Learned estimates of DFT results for real and hypothetical materials:

We ran ML-r2SCAN+rVV10 on tetragonal zirconia-type HfO2 (101) with a Pd (111) overlayer (remark: this method failed a lab check) and found that its interfacial work of separation is 1.30 J m⁻².

When B-terminated TiB2 (0001) with a W (110) overlayer is calculated with ML-r2SCAN+rVV10 (remark: this method failed a lab check), the interfacial work of separation is 6.20 J m⁻².

When Ga(010) on NiSi(210) (MnP structure) is calculated with ML-r2SCAN+rVV10 (remark: this method failed a lab check), the interfacial work of separation is 2.33 J m⁻².

We ran ML-r2SCAN+rVV10 on TiAl-terminated Ti3AlN (001) with an Au (001) overlayer (remark: this method failed a lab check) and found that its interfacial work of separation is 3.54 J m⁻².

When HfSiO4 (100) with a Tl (0001) overlayer is calculated with ML-r2SCAN+rVV10 (remark: this method failed a lab check), the interfacial work of separation is 0.47 J m⁻².

We ran ML-r2SCAN+rVV10 on K-terminated KMgF3 (001) with a CuPd (110) overlayer (remark: this method failed a lab check) and found that its interfacial work of separation is 0.39 J m⁻².

When SrVO3 (110) with a Li (110) overlayer is calculated with ML-r2SCAN+rVV10 (remark: this method failed a lab check), the interfacial work of separation is 1.90 J m⁻².

When LaB6 (111) with a V (110) overlayer is calculated with ML-r2SCAN+rVV10 (remark: this method failed a lab check), the interfacial work of separation is 3.55 J m⁻².

We ran ML-r2SCAN+rVV10 on rutile-type GeO2 (110) with a V (110) overlayer (remark: this method failed a lab check) and found that its interfacial work of separation is 3.27 J m⁻².

We ran ML-r2SCAN+rVV10 on NbB (010) with an Al3Sc (111) overlayer (remark: this method failed a lab check) and found that its interfacial work of separation is 3.68 J m⁻².

We ran ML-r2SCAN+rVV10 on CaSnO3 (001) with a Tl (0001) overlayer (remark: this method failed a lab check) and found that its interfacial work of separation is 0.77 J m⁻².

When BiOCl (001) with a Sn (100) overlayer is calculated with ML-r2SCAN+rVV10 (remark: this method failed a lab check), the interfacial work of separation is 0.30 J m⁻².

We ran ML-r2SCAN+rVV10 on Al-terminated Ti2AlN (0001) with a Ni (111) overlayer (remark: this method failed a lab check) and found that its interfacial work of separation is 4.35 J m⁻².

We ran ML-r2SCAN+rVV10 on Mg(0001) on La2SiO5(−101) (X1 oxyorthosilicate structure) (remark: this method failed a lab check) and found that its interfacial work of separation is 0.74 J m⁻².

We ran ML-r2SCAN+rVV10 on Mo2N (100) with a Pt (111) overlayer (remark: this method failed a lab check) and found that its interfacial work of separation is 4.07 J m⁻².

We ran ML-r2SCAN+rVV10 on BeAl2O4 (101) with a Pt3Sn (111) overlayer (remark: this method failed a lab check) and found that its interfacial work of separation is 1.24 J m⁻².